Estimates from a network trained on simulations for real and hypothetical materials.

Calculations on triclinic C₁₂H₃₄B₁₂N₄ [P1̄] with ML-r2SCAN+rVV10 yield a formation energy from the elements of -0.14 eV per atom.

With ML-r²SCAN, we obtain for the neutral O vacancy (VO) in triclinic Cu₃(TeO₃)Cl₃ [P1̄] (oxygen chemical potential at its upper limit) a formation energy E_f of 2.28 eV.

Calculations on a-SnO₂–SiO₂–In₂O₃ (55.8 mol% SnO₂, 38.9 mol% SiO₂, 5.3 mol% In₂O₃) with ML-r2SCAN+rVV10 (remark: a learned potential made the glass) yield a modulus of elasticity in tension of 92 GPa.

Calculations on orthorhombic SrCaSn₃ [Pmm2] with ML-r²SCAN yield a formation energy from the elements of -0.59 eV per atom.

With ML-r2SCAN with HSE06 band edges, we obtain for a C substitutional on Ga (CGa) in orthorhombic Ba₂Ga₆O₁₁ [Pnnm] (remark: further charges may be stable) a (+/0) donor level above the valence band of 4.17 eV.

Calculations on cubic Ni₈IrPd₂Ru [Pn3̄m] with ML-r²SCAN yield a bulk modulus B of 220 GPa.

With ML-r2SCAN+rVV10, we obtain for two-layer TaSe₂I₂ (remark: this method failed a lab check) a work of separation of 0.233 J/m2.

With ML-r2SCAN+rVV10 and HSE06, we obtain for C18H16N14O2Zn [P-1] a static dielectric constant ε_0 of 4.16.